Machine-learning estimates, not calculations

{"compound": "monoclinic hafnium(IV) oxide", "space_group": "P2₁/c, monoclinic", "system": "bromine–silicon complex (Br_O–Si_Hf)", "method": "surrogate HSE06", "pair binding energy (neutral defects, isolated defects minus complex) [eV]": 2.01}
{"compound": "c-elemental silicon", "system": "gold–tantalum complex (Au_Si–Ta_Si)", "method": "surrogate HSE06", "pair binding energy (neutral defects, isolated defects minus complex) [eV]": 1.54}